| Compound | Symmetry | Functional | Static dielectric constant ε_0 |
|---|---|---|---|
| Ca₃ZnGeN₄ | Pnna | ML-r²SCAN | 16 |
| K₂Rb₄Zn₂O₅ | P4₂/mnm | ML-r²SCAN | 9 |
| AgLaFeVO₆ | P2₁ | ML-r2SCAN+U and HSE06 | 43 |
| CaSnO₃ | R3̄ | ML-PBE0 | 10 |
| CuAlSiSe₄ | I4̄ | ML-r²SCAN | 9 |
| Sr₂AuN | R3m | ML-r²SCAN | 24 |
| weberite-type Tb₃NbO₇ | - | ML-r²SCAN | 28 |
| CaY2O4 | P21/c | ML-r2SCANh | 19 |
| Ac₂MgO₄ | I4/mmm | ML-r²SCAN | 37 |
| KAuC₂ | P4/mmm | ML-r²SCAN | 7 |
| Er₂Cd(SO₄)₂(TeO₃)₂ | P1̄ | ML-r²SCAN | 10 |
| Ba₅SrH₈Cl₄ | P3̄m1 | ML-PBEsol+U | 10 |
| C12H12ClNO5 | P21 | ML-r²SCAN | 4.1 |
| BeSiAs₂ | I4̄2d | ML-r²SCAN | 11 |
| Zn2H12C15N2O13 | R3m | ML-r2SCAN+rVV10 and HSE06 | 4.4 |
| CaGeS₂ | Pmn2₁ | ML-r2SCAN and r2SCAN+rVV10 | 35 |